Calculated results with some random noise added

monoclinic HfO2 in P21/c, Nb_Hf-S_O complex; approximate HSE06 (remark: some electrons of Nb_Hf–S_O(-2) may be the host's own; a level of Nb_Hf–S_O may be missing); binding energy (positive if they attract) (Nb_Hf(-1) + S_O(-1) → Nb_Hf–S_O(-2)): 1.18 eV
diamond, complex of beryllium on the carbon site and a carbon atom at an interstitial site; approximate HSE06 (remark: Be_C–C_i(0) has rearranged away from the named sites); binding energy (positive if they attract) (Be_C(-1) + C_i(+1) → Be_C–C_i(0)): 6.36 eV
diamond cubic Si in Fd-3m, C_Si-Sn_Si pair; approximate HSE06; binding energy (positive if they attract) (Fermi level at the valence band's top): 0.15 eV
α-Al2O3, Zn on Al's site next to interstitial Cu; approximate HSE06 (remark: Zn_Al–Cu_i can rearrange into a lower defect); energy gain upon Zn_Al(-1) + Cu_i(+1) → Zn_Al–Cu_i(0): 1.09 eV
4H-SiC, B_C-V_Si complex; approximate HSE06 (remark: B_C–v_Si(-1) can rearrange into a lower defect; B_C–v_Si can rearrange into a lower defect; v_Si can rearrange into a lower defect); fixed-charge binding energy for B_C(-1) + v_Si(0) → B_C–v_Si(-1): 0.97 eV
wurtzite ZnO, Na_Zn-V_Zn complex; approximate HSE06 (remark: the host may rearrange around Na_Zn–v_Zn(0); a level of Na_Zn may be missing); E_B (neutral): 1.89 eV
α-CaF2, lanthanum in place of one calcium atom paired with lanthanum substituting for calcium; approximate HSE06; Fermi-level-dependent binding energy at the host's own trapped hole's level: -0.16 eV
wurtzite AlN, Ge on Al's site next to O on N's site; approximate HSE06; binding energy of the complex formed via Ge_Al(-1) + O_N(+1) → Ge_Al–O_N(0): 2.23 eV
α-quartz SiO2, Al_Si-H_i complex; approximate HSE06; binding energy of the complex formed via Al_Si(-1) + H_i(+1) → Al_Si–H_i(0): 1.81 eV
m-ZrO2, C on O's site next to Sc on Zr's site; approximate HSE06 (remark: C_O–Sc_Zr(+3) has rearranged away from the named sites); binding energy (positive if they attract) (Fermi level at mid-gap): 1.43 eV
β-Ga2O3, 1NN complex of substitutional Hf on the Ga site with a single Li atom replacing Ga; approximate HSE06; complex binding energy with E_F at the host's own trapped hole's level: -0.4 eV
cubic GaAs, nearest-neighbor pair of a Ga atom occupying an As site and substitutional As on the Ga sublattice; approximate HSE06; binding energy (positive if they attract) (Fermi level at the valence band's top): 1.33 eV
wurtzite GaN, complex of Fe occupying one Ga site and S at a site normally held by N at nearest-neighbour separation; approximate HSE06; complex binding energy with E_F at the conduction band's bottom: 1.06 eV